Estimates for ideal, clean interfaces

Crystal & Method & Remark & Interfacial work of separation [J m-2] \\
\hline
AuSn(0001)/LaPd$_{3}$(111) interface & ML-r2SCAN+rVV10 & - & 2.3 \\
SrGa$_{4}$(103)/BaZrO$_{3}$(100) interface & ML-r2SCAN+rVV10 & this method failed a lab check: work of separation & 1.1 \\
YPd$_{3}$(100)/Ho$_{2}$O$_{2}$Se(01$\bar{1}$1) interface & ML-r2SCAN+rVV10 & this method failed a lab check: work of separation & 1.7 \\
P42/n Hf3Ge(110) on Fm-3m CeO2(110) & ML-r2SCAN+rVV10 & this method failed a lab check: work of separation & 3.5 \\
Y$_{2}$C$_{3}$(100)/NdS$_{2}$(010) interface & ML-r2SCAN+rVV10 & this method failed a lab check: work of separation & 2.3 \\
Ti$_{2}$N(110)/Nb$_{2}$GaC(0001) interface & ML-r2SCAN+rVV10 & - & 3.9 \\
BeF$_{2}$(10$\bar{1}$1)/BaMg$_{2}$P$_{2}$(0001) interface & ML-r2SCAN+rVV10 & - & 0.9 \\
MgH$_{2}$(110)/CdGeAs$_{2}$(101) interface & ML-r2SCAN+rVV10 & - & 0.5 \\
Fd-3m LuIr2(110) on Pnma SnSe(100) & ML-r2SCAN+rVV10 & this method failed a lab check: work of separation & 2.3 \\
Gd$_{2}$BiO$_{2}$(101)/TaB(001) interface & ML-r2SCAN+rVV10 & - & 2.2 \\
Ru$_{2}$Si(001)/NiSi(011) interface & ML-r2SCAN+rVV10 & - & 3.3 \\
Cu(100)/PaN(100) interface & ML-r2SCAN+rVV10 & - & 2.5 \\
Imm2 Cu2SnTe3(010) on Immm RbO(011) & ML-r2SCAN+rVV10 & this method failed a lab check: work of separation & 0.3 \\
Pt(001)/N-terminated Ta$_{2}$N(0001) & ML-r2SCAN+rVV10 & this method has passed no lab check, and failed one on pairs that react & 2.8 \\
Ga$_{7}$Te$_{10}$(01$\bar{1}$2)/ZnGa$_{2}$O$_{4}$(110) interface & ML-r2SCAN+rVV10 & - & 0.8 \\
WN(10$\bar{1}$0)/NbC(100) interface & ML-r2SCAN+rVV10 & - & 1.1 \\
Hf$_{5}$Ge$_{3}$(10$\bar{1}$0)/ZrRh$_{3}$(100) interface & ML-r2SCAN+rVV10 & - & 5.3 \\
C2/m CoGe(100) on I-42d CaGeN2(110) & ML-r2SCAN+rVV10 & this method failed a lab check: work of separation & 1.4 \\
CuAl$_{2}$(101)/As$_{2}$Te$_{3}$(001) interface & ML-r2SCAN+rVV10 & this method failed a lab check: work of separation & 1 \\
Pbcn Mo2C(010) on Im-3m Mo(100) & ML-r2SCAN+rVV10 & - & 5.1 \\
Rh(111) on NiGe(011) (MnP structure) & ML-r2SCAN+rVV10 & this method has passed no lab check, and failed one on pairs that react & 3.3 \\
Ce(111) on SrO(001) (rock salt structure) & ML-r2SCAN+rVV10 & this method failed a lab check: a work of adhesion's change between two substrates & 1.1 \\
ScSi(111)/GaO$_{2}$H(100) interface & ML-r2SCAN+rVV10 & this method failed a lab check: work of separation & 0.8 \\
Fm-3m Au(111) on P-3m1 La2O2Se(0001) & ML-r2SCAN+rVV10 & this method failed a lab check: work of separation & 0.9 \\